ML estimates (not calculations)

When AlSeBiO6 (space group P42nm) (at 300 K) is calculated with ML-r2SCAN+U, the thermal-conductivity-weighted median phonon lifetime is 11 ps. We ran ML-r²SCAN on Cu₁₈Co₉Zr₃Ce₂La₄ (space group No. 166) and found that its bulk modulus is 109 GPa. We ran ML-r²SCAN on Sn₁₅Ag₂Sc₂ (space group No. 166) and found that its reflectivity (450 nm) is 72 %. We ran ML-r2SCAN shifted to the HSE06 gap on TiCeKS₄ (space group No. 3) and found that its optical absorption edge at 10 μm⁻¹ (direct transitions only) is 3.3 eV. When Ac2Al4Rh2Se11O3 (space group P-1) is calculated with ML-r2SCAN shifted to the HSE06 gap, the refractive index along the c axis at 589 nm is 3.1. When Al₂Sr₃P₄ (space group No. 58) (at a temperature of 300 K) is calculated with ML-r2SCAN+rVV10, the median group speed of heat-conducting phonon modes is 2.8 km/s. We ran ML-r2SCAN+U shifted to the HSE06 gap on Cr₂GdK₂RbO₈ (space group No. 5) and found that its zero-frequency electronic refractive index is 1.9. When MoV₂O₇ (space group No. 4) is calculated with ML-r2SCAN+U+rVV10, the predicted smallest direct gap is 0.7 eV. We ran ML-r²SCAN on PtPbS (space group No. 198) and found that its cohesive energy Ec is 4.3 eV per atom. When Y2RhTe (space group P63/mmc) is calculated with ML-r2SCAN+rVV10, the ρ × λ (worst axis) is 30 ×10⁻¹⁶ Ω m². We ran ML-r2SCAN+rVV10 on a C(0001) [P6₃/mmc]/Pd₃S(001) [Cmcm] junction, coincidence cell 2 and found that its contact potential difference V_CPD is -0.3 eV. When SnIn₈Mg₂Se₃S₁₃ (space group No. 160) is calculated with ML-r²SCAN, the cohesive energy Ec is 3.5 eV per atom. When NiNa₂Se₂ (space group No. 72) is calculated with ML-HSE06, the αel is 16 Å³ per formula unit. We ran ML-HSE06 on MgSr₂TeO₆ (space group No. 12) and found that its predicted smallest direct gap is 4.7 eV. When Co2InO4 (space group Imma) (at 300 K) is calculated with ML-r2SCAN+U, the thermal-conductivity-weighted median phonon lifetime is 36 ps. We ran ML-r²SCAN on Sn₃NiMg₂ (space group No. 65) and found that its cohesive energy Ec is 3.0 eV per atom.